Estimates for ideal, clean interfaces

| Compound | Functional | Remark | Interfacial work of separation [J m-2] |
|---|---|---|---|
| TiSi₂(021) [Cmcm] with a Nb₃Au(110) [Pm3̄n] overlayer | surrogate r²SCAN+rVV10 | - | 4.21 |
| Ta₄AlC₃(0001) [P6₃/mmc] with a TiB₂(101̄1) [P6/mmm] overlayer | surrogate r²SCAN+rVV10 | - | 4.63 |
| NbN(100) [Fm3̄m] with a PtSn(101̄0) [P6₃/mmc] overlayer | surrogate r²SCAN+rVV10 | - | 1.25 |
| Im-3m Fe(110) on Pnma NiGe(001) | surrogate r²SCAN+rVV10 | - | 3.22 |
| Sr₂Ge(100) [Pnma] with a MoO₂(001) [P4₂/mnm] overlayer | surrogate r²SCAN+rVV10 | this method failed a lab check: work of separation | 1.65 |
| TaN(100) [Fm3̄m] with a FePt(101) [P4/mmm] overlayer | surrogate r²SCAN+rVV10 | - | 3.2 |
| Pmmn Cu3Sn(100) on P6/mmm ZrB2(0001) | surrogate r²SCAN+rVV10 | - | 3.59 |
| Rh(100) [Fm3̄m] with a ScGe₂(010) [Cmcm] overlayer | surrogate r²SCAN+rVV10 | - | 4.98 |
| La₂Sn₂O₇(100) [Fd3̄m] with a Pd₄Se(001) [P4̄2₁c] overlayer | surrogate r²SCAN+rVV10 | this method failed a lab check: work of separation | 2.03 |
| GaSe(0001) [P6₃/mmc] with a VNi₃(112) [I4/mmm] overlayer | surrogate r²SCAN+rVV10 | this method failed a lab check: work of separation | 1 |
| Pm-3m ScAl3(111) on Ibam SiS2(100) | surrogate r²SCAN+rVV10 | this method failed a lab check: work of separation | 0.34 |
| PbTe(110) [Fm3̄m] with a Ti₃InN(110) [Pm3̄m] overlayer | surrogate r²SCAN+rVV10 | this method failed a lab check: work of separation | 1.9 |
| RbTmO₂(0001) [R3̄m] with a Ba₅Nb₄O₁₅(0001) [P3̄m1] overlayer | surrogate r²SCAN+rVV10 | - | 0.7 |
| As₂Te₃(001) [C2/m] with a W(111) [Im3̄m] overlayer | surrogate r²SCAN+rVV10 | this method failed a lab check: work of separation | 3.36 |
| Zr₂Ni(211) [I4/mcm] with a MgAu(100) [Pm3̄m] overlayer | surrogate r²SCAN+rVV10 | - | 3.06 |
| Ba₃In₂O₆(001) [I4/mmm] with an AlAs(100) [F4̄3m] overlayer | surrogate r²SCAN+rVV10 | - | 1.48 |
| Cmcm HfGe2(010) on Fdd2 PtF4(010) | surrogate r²SCAN+rVV10 | this method failed a lab check: work of separation | 5.04 |
| SrGeTeO₆(112̄2) [P312] with a Cu(111) [Fm3̄m] overlayer | surrogate r²SCAN+rVV10 | this method failed a lab check: work of separation | 1.33 |
| Sr₄P₂O(101) [I4/mmm] with a RbTbSe₂(101̄4) [R3̄m] overlayer | surrogate r²SCAN+rVV10 | - | 0.77 |
| CuI(112̄0) [P6₃mc] with a MgAg(100) [Pm3̄m] overlayer | surrogate r²SCAN+rVV10 | this method failed a lab check: work of separation | 0.86 |
| F-43m ScNiSb(100) on F-43m NbRuSb(100) | surrogate r²SCAN+rVV10 | - | 3.72 |
| Ba₂ZrS₄(001) [I4/mmm] with a Sr₃BiN(110) [Pm3̄m] overlayer | surrogate r²SCAN+rVV10 | - | 0.61 |
| La₂Sn₂O₇(100) [Fd3̄m] with a RbLaO₂(101̄4) [R3̄m] overlayer | surrogate r²SCAN+rVV10 | - | 1.44 |
| Fm-3m NbN(100) on Pm-3m ZrRh3(100) | surrogate r²SCAN+rVV10 | - | 3.45 |